# Values estimated by a neural network for known or invented materials

According to ML-HSE06+SOC, the ZnxCd1−xS (x = 0.5)/Si1−xGex (x = 0.5) heterojunction, pseudomorphic on Si0.25Ge0.75(001) (remark: this method failed a lab check) has a barrier height for holes going from the first layer to the second layer of -1.64 eV. At the ML-HSE06+SOC level, In0.1875Al0.125Ga0.6875As/MgS on GaAs(001) (remark: this method failed a lab check) shows a barrier height for holes going from the first layer to the second layer of 2.52 eV. According to ML-HSE06+SOC, Ge/Si0.8125Ge0.1875 on Si(001) (remark: this method failed a lab check) has a barrier height for holes going from the first layer to the second layer of 0.87 eV. At the ML-HSE06+SOC level, the Zn0.8125Mg0.1875S0.1875Te0.8125/ZnxMg1−xTe (x = 0.3125) heterojunction, pseudomorphic on InP(110) (remark: this method failed a lab check) shows a barrier height for holes going from the first layer to the second layer of 0.05 eV. According to ML-HSE06+SOC, the In0.25Al0.375Ga0.375As/HgxCd1−xS (x = 0.25) heterojunction, pseudomorphic on GaAs(001) (remark: this method failed a lab check) has a barrier height for holes going from the first layer to the second layer of 0.99 eV. At the ML-HSE06+SOC level, In0.8125Al0.1875As/In0.1875Al0.8125As0.5Sb0.5 on In0.75Al0.25As(001) (remark: this method failed a lab check) shows a barrier height for holes going from the first layer to the second layer of -0.11 eV. At the ML-HSE06+SOC level, the In0.375Al0.1875Ga0.4375As/GaP heterojunction, pseudomorphic on GaAs0.3125P0.6875(001) (remark: this method failed a lab check) shows a barrier height for holes going from the first layer to the second layer of 0.64 eV. At the ML-HSE06+SOC level, the AlxGa1−xAs (x = 0.9375)/ZnSe1−xTex (x = 0.0625) heterojunction, pseudomorphic on In0.1875Al0.8125As(110) (remark: this method failed a lab check) shows a barrier height for holes going from the first layer to the second layer of 0.43 eV. At the ML-HSE06+SOC level, the Al0.0625Ga0.9375As0.1875Sb0.8125/In0.75Al0.25As0.5P0.5 heterojunction, pseudomorphic on GaAs0.5625Sb0.4375(001) (remark: this method failed a lab check) shows a barrier height for holes going from the first layer to the second layer of 1.02 eV. According to ML-HSE06+SOC, the GaAs1−xSbx (x = 0.5625)/InxGa1−xAs (x = 0.375) heterojunction, pseudomorphic on InP(001) (remark: this method failed a lab check) has a barrier height for holes going from the first layer to the second layer of 0.38 eV. According to ML-HSE06+SOC, the InxAl1−xAs (x = 0.1875)/In0.4375Al0.375Ga0.1875As heterojunction, pseudomorphic on InP(001) (remark: this method failed a lab check) has a barrier height for holes going from the first layer to the second layer of -0.15 eV. According to ML-HSE06+SOC, the InxGa1−xSb (x = 0.1875)/AlxGa1−xSb (x = 0.25) heterojunction, pseudomorphic on Al0.5625Ga0.4375Sb(001) (remark: this method failed a lab check) has a barrier height for holes going from the first layer to the second layer of 0.16 eV.